uranium (U) [P63/mmc, #194], (10-10) facet
functional: ML-r2SCAN
work function: 3.65 eV

Sn2O(CN2) [Pccn], Sn vacancy
functional: ML-HSE06
remark: further charges may be stable
(0/−) level relative to the valence band maximum: 0.00 eV

a-B0.59Y0.3Al0.11O0.6N0.6
functional: ML-r2SCAN with HSE06's shift
remark: a learned potential made the glass; this method failed a lab check
predicted band gap energy by the Tauc method: 4.31 eV

monoclinic molybdenum dioxide (10-1) deposited on calcium metaniobate (100)
functional: ML-r2SCAN+rVV10 with HSE06 band edges
remark: this method failed a lab check
electron Schottky barrier: 4.00 eV

FrLaNb2O7 [P4/mmm], (102) surface, from the bulk band edges
functional: ML-r2SCAN
ionisation energy: 6.04 eV

Au5BO4 [C2, #5], neutral oxygen vacancy, O-rich chemical potentials
functional: ML-r2SCAN
defect formation energy: 2.03 eV

In2NiFe [P4/mmm, #123], (111) facet
functional: ML-r2SCAN
surface energy per unit area: 0.95 J/m2

Bi4Pd3AuLa2 [P-4m2, #115]
functional: ML-r2SCAN
plasma frequency: 3.37 eV